Source of all values: a machine-learned model estimating the named method's output, not calculations or measurements. Some random noise has been added.

Here the relaxed work of separation for the interface between Ti(0001) and Ga-terminated 211 MAX-type Ti2GaC(0001) containing 3/4 ML of Mn (remark: this method has passed no lab check, and failed one on pairs that react) is given by ML-estimated r2SCAN+rVV10 as 4.4 J/m².
The interfacial work of separation (both surfaces relaxed, impurity retained by the one that binds it more strongly) that ML-estimated DFT-r2SCAN assigns to W(110) on Hf-terminated orthorhombic perovskite-type SrHfO3(101) with S at 1/4 monolayer coverage trapped beneath the film (remark: not checked against measurements) is about 0.4 J/m².
With exchange and correlation described by ML-estimated r2SCAN+rVV10, the relaxed adhesion energy (work per area to split the interface, minimized over which surface keeps the impurity) for Rh(111) on β-YF3-type YF3(010) with 1.3e15 atoms/cm² of Mn trapped beneath the film (remark: this method failed a lab check: a work of adhesion's change between two substrates) is 0.6 J/m².
Here the relaxed adhesion energy (work per area to split the interface, minimized over which surface keeps the impurity) for the Sb(0001)/Ta-terminated ε-Fe2N-type Ta2N(0001) junction incorporating 6.2e14 atoms/cm² of Mn (remark: not checked against measurements) is given by ML-estimated DFT-r2SCAN as about 2.8 J/m².
The entry for Re(0001) in contact with TiO2(101) (rutile type) across an interface containing 6.0 Mn atoms per square nanometre (remark: this method failed a lab check: a work of adhesion's change between two substrates) records the ML-estimated r2SCAN+rVV10 work of separation (relaxed separated slabs minus the joined interface, per unit area, with the impurity on its preferred side) as 1.79 J/m².
Turning to Na(110) on Ru-terminated caesium chloride-type RuSi(111) with a sheet density of 4.1e14 H atoms per cm² where the two meet (remark: not checked against measurements), the ML-estimated DFT-r2SCAN relaxed work of separation (cost per unit area of detaching the film, with the impurity on the more favourable face) amounts to 1.7 J/m².
For Ag(111) on TaN(001) (rock salt type) with H impurities at 2.8e14 cm⁻² trapped beneath the film (remark: this method has passed no lab check, and failed one on pairs that react), the relaxed adhesion energy (work per area to split the interface, minimized over which surface keeps the impurity) expected from ML-estimated r2SCAN+rVV10 is 1.7 J/m².
Within the ML-estimated DFT-r2SCAN approximation, the relaxed work of adhesion for the Au(001)/bixbyite-type Sc2O3(110) boundary decorated with O at a coverage of 0.62 ML (remark: not checked against measurements) takes the value about 0.89 J/m².
The work of separation for an interface holding S at 2.00 monolayer coverage between K(110) and rock salt-type TiN(110) (remark: not checked against measurements), according to ML-estimated DFT-r2SCAN, is 1.9 J/m².
With exchange and correlation described by ML-estimated DFT-r2SCAN, the relaxed work of separation (cost per unit area of detaching the film, with the impurity on the more favourable face) for the Bi(0001)/MnP-type NiGe(011) stack with O at an areal density of 4.2 nm^-2 between the layers (remark: not checked against measurements) is about 0.8 J/m².
When Ir(111) in contact with anti-CdI2-type Ta2C(0001) across an interface containing 3.4 N atoms per square nanometre (remark: this method has passed no lab check, and failed one on pairs that react) is treated with ML-estimated r2SCAN+rVV10, the relaxed separation work (lower of the values for leaving the impurity on the film or on the substrate) is 4.58 J/m².
For FeB-type TiSi(001) covered first with an amount of H equivalent to 0.67 ML and then with In(101) (remark: this method has passed no lab check, and failed one on pairs that react), the relaxed work of separation (cost per unit area of detaching the film, with the impurity on the more favourable face) expected from ML-estimated r2SCAN+rVV10 is about 1.1 J/m².
In the case of Ni(001) deposited over P impurities at 1.2e15 cm⁻² on X2 oxyorthosilicate-type Y2SiO5(001) (remark: not checked against measurements), the relaxed interfacial work of separation from ML-estimated DFT-r2SCAN is 0.69 J/m².
According to ML-estimated r2SCAN+rVV10, the relaxed interfacial work of separation for Ag(001) on W-terminated tungsten carbide-type WC(0001) with an amount of O equivalent to 2/3 ML where the two meet (remark: this method has passed no lab check, and failed one on pairs that react) equals 0.9 J/m².
Estimated relaxed film-substrate work of separation for an overlayer of CuPd(110) on rock salt-type VN(001) with S at a dose of 1.1e15 cm^-2 at the buried interface (remark: this method has passed no lab check, and failed one on pairs that react) (ML-estimated r2SCAN+rVV10): 1.7 J/m².
The work of separation (relaxed, with the impurity staying on whichever surface gives the lower energy) that ML-estimated DFT-r2SCAN assigns to Pd(001) on tugarinovite-type MoO2(-101) with O at 4.3 atoms per nm² between them (remark: not checked against measurements) is about 0.8 J/m².
The relaxed separation work that ML-estimated DFT-r2SCAN assigns to Ni(001) on lithium niobate-type LiTaO3(11-20) with a sheet density of 1.4e15 F atoms per cm² trapped beneath the film (remark: not checked against measurements) is 0.8 J/m².
